compound & symmetry & method & bulk resistivity times mean free path along the axis where the product is largest [×10⁻¹⁶ Ω m²] \\
\hline
ordered Ba0.8Sr0.2Sc & P3m1, no. 156 & ML-r2SCAN meta-GGA & 137 \\